Predictions of a model fitted to DFT for real and hypothetical materials (not simulated directly).

## Pm-3m YPd3(111) on Pm-3m ScRh3(110), fit 4
ML-r2SCAN+rVV10 results
remark: this method failed a lab check
work of separation per unit area: 3.77 J/m²

## Ni$_{2}$Si(100) grown on K$_{2}$Te(111), fit 2
ML-r2SCAN+rVV10 results
remark: this method failed a lab check
work of separation per unit area: 0.94 J/m²

## GeSe(100) grown on SrSi$_{6}$N$_{8}$(110)
ML-r2SCAN+rVV10 results
remark: this method failed a lab check
work of separation per unit area: 1.02 J/m²

## I41/amd Mo2N(101) on P41212 SiO2(101)
ML-r2SCAN+rVV10 results
remark: this method failed a lab check
work of separation per unit area: 2.90 J/m²

## F-43m CdTe(110) on Fd-3m C(110), fit 2
ML-r2SCAN+rVV10 results
remark: this method failed a lab check
work of separation per unit area: 1.28 J/m²

## InP(110) grown on ZrPtGe(001), fit 3
ML-r2SCAN+rVV10 results
remark: this method failed a lab check
work of separation per unit area: 2.02 J/m²

## Fm-3m SrSe(100) on Pmn21 Te2SO7(010)
ML-r2SCAN+rVV10 results
remark: this method failed a lab check
work of separation per unit area: 0.20 J/m²

## NiPS$_{3}$(001) grown on CaNb$_{2}$O$_{6}$(100)
ML-r2SCAN+rVV10 results
remark: this method failed a lab check
work of separation per unit area: 0.33 J/m²

## Cu$_{2}$SnTe$_{3}$(101) grown on Li$_{3}$P(0001)
ML-r2SCAN+rVV10 results
remark: this method failed a lab check
work of separation per unit area: 0.80 J/m²

## GeAsSe(001) grown on NbIr$_{3}$(100)
ML-r2SCAN+rVV10 results
remark: this method failed a lab check
work of separation per unit area: 2.71 J/m²

## P-4m2 AlInP2(001) [zincblende (100)] on C2/c CaAl4O7(100)
ML-r2SCAN+rVV10 results
remark: this method failed a lab check
work of separation per unit area: 0.86 J/m²

## Bi$_{2}$O$_{3}$(010) grown on MnIr(110)
ML-r2SCAN+rVV10 results
remark: this method failed a lab check
work of separation per unit area: 1.73 J/m²

## PdSe(100) grown on SiC$_{2}$N$_{4}$(110), fit 4
ML-r2SCAN+rVV10 results
remark: this method failed a lab check
work of separation per unit area: 0.37 J/m²

## Pm-3m LuMg(100) on P2/c GdTaO4(001)
ML-r2SCAN+rVV10 results
remark: this method failed a lab check
work of separation per unit area: 2.20 J/m²

## IrO$_{2}$(100) grown on GeSb$_{2}$Te$_{4}$(0001)
ML-r2SCAN+rVV10 results
remark: this method failed a lab check
work of separation per unit area: 0.86 J/m²

## MoP$_{2}$(010) grown on cubic TaN(100), fit 2
ML-r2SCAN+rVV10 results
remark: this method failed a lab check
work of separation per unit area: 1.77 J/m²